Values estimated by a neural network for real and hypothetical materials.

[ML-r2SCAN+rVV10 with HSE06 band edges] LiAl2AsS2 (space group I-4m2), S_Al (remark: further charges may be stable): transition level above valence band (0/-1) = 1.51 eV
[ML-DD-RSH-CAM] magnesium germanide (Mg2Ge) (space group Fm-3m), Co_Mg (remark: further charges may be stable): transition level above valence band (0/-1) = 0.35 eV